Estimates for ideal, clean interfaces

{"compound": "P63mc MgTe(10-10) on P41212 TeO2(101)", "method": "surrogate r²SCAN+rVV10", "interface separation energy [J m-2]": 0.6}
{"compound": "K(110)–MoN(0001) interface", "method": "surrogate r²SCAN+rVV10", "remark": "this method has passed no lab check, and failed one on pairs that react", "work of interfacial separation per unit area [J m-2]": 1.6}
{"compound": "P63/mmc Os(10-11) on P63mc BeO(10-10)", "method": "surrogate r²SCAN+rVV10", "remark": "this method failed a lab check: work of separation", "interface separation energy [J m-2]": 1.5}
{"compound": "orthorhombic TaB(010) on a tetragonal BaS3(001) substrate", "method": "surrogate r²SCAN+rVV10", "remark": "this method failed a lab check: work of separation", "interface separation energy [J m-2]": 3.4}
{"compound": "Cmcm TaB(001) on Im-3m Mo(111)", "method": "surrogate r²SCAN+rVV10", "interface separation energy [J m-2]": 5}
{"compound": "I4/mcm TiSb2(110) on Fd-3m Ge(110)", "method": "surrogate r²SCAN+rVV10", "remark": "this method failed a lab check: work of separation", "interface separation energy [J m-2]": 1.8}
{"compound": "Ce(001)–LaGaO3(010) interface", "method": "surrogate r²SCAN+rVV10", "remark": "this method failed a lab check: a work of adhesion's change between two substrates", "work of interfacial separation per unit area [J m-2]": 3.8}
{"compound": "Ce(001)–VC(001) interface", "method": "surrogate r²SCAN+rVV10", "remark": "this method has passed no lab check, and failed one on pairs that react", "work of interfacial separation per unit area [J m-2]": 2.8}
{"compound": "cubic PtAl(111) on a cubic Al(110) substrate", "method": "surrogate r²SCAN+rVV10", "interface separation energy [J m-2]": 3.4}
{"compound": "P2/c InNbO4(010) on Pnma ScAlO3(100)", "method": "surrogate r²SCAN+rVV10", "interface separation energy [J m-2]": 1.5}
{"compound": "rhombohedral LaCuO3(11-20) on a trigonal CaMg2Bi2(10-11) substrate", "method": "surrogate r²SCAN+rVV10", "remark": "this method failed a lab check: work of separation", "interface separation energy [J m-2]": 1.8}
{"compound": "cubic Na(100) on a cubic Co(110) substrate", "method": "surrogate r²SCAN+rVV10", "interface separation energy [J m-2]": 1.3}
{"compound": "Fm-3m Co(110) on P6422 TaSi2(10-11)", "method": "surrogate r²SCAN+rVV10", "interface separation energy [J m-2]": 5}
{"compound": "HfO2(011) (Pbca) on an orthorhombic SrZnO2(001) substrate", "method": "surrogate r²SCAN+rVV10", "interface separation energy [J m-2]": 2.2}
{"compound": "tetragonal HfH2(112) on a tetragonal In(001) substrate", "method": "surrogate r²SCAN+rVV10", "interface separation energy [J m-2]": 1.5}
{"compound": "Mg(0001)–TaN-terminated Ta2N(11−21) interface", "method": "surrogate r²SCAN+rVV10", "remark": "this method has passed no lab check, and failed one on pairs that react", "work of interfacial separation per unit area [J m-2]": 2.5}